Estimates from a network trained on simulations for materials that may not exist:

[ML-r2SCAN+D3] amorphous Si0.13Sb0.05Se0.82 (remark: a learned potential made the glass): estimated energy gap excluding band tails = 1.66 eV